These notes report only estimates from a machine-learned model of what the named methods would give, not calculations or measurements. Some random noise has been added.

For the pair binding energy (positive = bound) for neutral defects of Ag_Ge-Mg_Ge in zincblende GeSi (an ordered alloy), ML-predicted hybrid DFT (HSE06) yields about 0.5 eV.
What does ML-predicted hybrid DFT (HSE06) give for the interstitial detachment energy (cost of moving the added interstitial far from the cluster, all species neutral) of a single W interstitial added to a monovacancy with four Zn substituted in its first shell in diamond cubic Si (Fd-3m)? about 1.74 eV.
At the ML-predicted hybrid DFT (HSE06) level, the incremental binding energy (separate cluster and interstitial minus the combined complex, all neutral) for the vacancy-centred Sn2V cluster in diamond-cubic Ge after capturing Cr at an interstitial site is 2.0 eV.
In the ML-predicted hybrid DFT (HSE06) description of elemental silicon containing the Ru interstitial attached to a single Ga4V defect, the trap binding energy (last interstitial only, all species neutral, positive if trapped) is 2.10 eV.
Evaluating the incremental binding energy (separate cluster and interstitial minus the combined complex, all neutral) for a single Pd interstitial attached to the vacancy-centred NV cluster in diamond-cubic Ge with ML-predicted hybrid DFT (HSE06) gives about 3.25 eV.
Q: What is the ML-predicted hybrid DFT (HSE06) interstitial trapping energy for diamond-cubic Ge (Fd-3m) containing a single Zn interstitial attached to a vacancy with one N on neighbouring lattice sites (remark: all defects neutral)? A: about 4.3 eV.
For the pair binding energy for neutral defects (positive = bound) of the Ti-Sc pair (Ti_Si–Sc_i) in Si, ML-predicted hybrid DFT (HSE06) yields 1.6 eV.
Method: ML-predicted hybrid DFT (HSE06); property: total binding energy (neutral cluster relative to all its separate neutral parts, positive if bound); structure: the vacancy-centred P2As2V cluster in diamond cubic elemental silicon (Fd$\bar{3}$m); value: 7.0 eV.
With exchange and correlation described by ML-predicted hybrid DFT (HSE06), the binding energy E_b (energy released on pairing) for neutral pair from neutral constituents for a pair made of a substitutional C atom and a substitutional Pt atom (CGe–PtGe) in germanium is 0.41 eV.
With exchange and correlation described by ML-predicted hybrid DFT (HSE06), the stepwise interstitial binding energy for one vanadium atom in an interstitial position held at a cluster of three Si substituted next to a vacancy in Ge (remark: all defects neutral) is about 4.1 eV.
Result for O at an interstitial site next to vanadium at an interstitial site in Si-I, ML-predicted hybrid DFT (HSE06) level, binding energy (positive if they attract) (between neutral defects): 0.6 eV.
The interstitial-to-cluster binding energy that ML-predicted hybrid DFT (HSE06) assigns to the defect in Si-I made by adding an interstitial Mn atom to a dopant-vacancy complex of composition MgV (remark: all defects neutral) is 1.9 eV.
The ML-predicted hybrid DFT (HSE06) value of the stepwise interstitial binding energy for one Co atom in an interstitial position added to a vacancy whose nearest neighbours include four C in silicon (remark: all defects neutral) is 1.3 eV.
Using ML-predicted hybrid DFT (HSE06), we find that the pair binding energy for neutral defects (positive if bound) for Ti(Si)–Au(i) in Si is about 3.19 eV.
The table lists the ML-predicted hybrid DFT (HSE06) binding energy of the added interstitial for the vacancy-centred B2V cluster in diamond cubic Si (Fd-3m) after capturing interstitial Sc (remark: all defects neutral) as 4.5 eV.
